Estimates, from a fitted model

# ML-estimated enthalpy of formation [eV/atom]; ML-estimated linear expansion coefficient [10⁻⁶/K]; ML-estimated thermal conductivity [W/m·K]
CeSc = -0.09, 8.0, 11
cubic Tb₆V₂₃ (Fm-3m, No. 225) = 0.03, 7.9, 9
P6/mmm LiN6 = 0.29, 42, 3.2
Ta₄CoGe = -0.32, 7.1, 9
rhombohedral Nb₁.₀₇S₀.₆Se₁.₄ (R3m, No. 160) = -1.05, 11, 4.4
BaPt3 = -0.56, 11, 19
PdRh₂ = 0.02, 9, 110
Pb2KYBr6 = -1.55, 29, 0.40
LiCaO = -2.13, 26, 45
KAgSe₂ = -0.63, 28, 0.64
MoSn₂Se₆ = -0.43, 12, 2.3
Li₂Zr₄O₉ = -3.49, 10, 4.5
Ir₀.₃₈Fe₀.₆₂I₂ = -0.33, 18, 1.3
Tb₃InP₄ = -1.34, 10, 6.3
RhC = 0.15, 7.9, 28
P-1 Cr4Rh2O15 = -1.41, 12, 5.3
rhombohedral rubidium dibromoiodide (RbIBr₂) (R-3m, No. 166) = -1.12, 49, 0.49
mercuric chromate (HgCrO₄) = -1.23, 13, 2.2
Yb₃Bi₅O₁₂ = -2.29, 10, 2.0
Sn₃P₂ = -0.14, 16, 24
Pt23C6 = 0.14, 8, 21
Ni₁₂As₅ = -0.31, 14, 12
NaY₂NbO₆ = -3.32, 11, 2.3
cubic Cu₀.₉₃Ag₀.₀₇Cl (F-43m, No. 216) = -0.71, 13, 0.55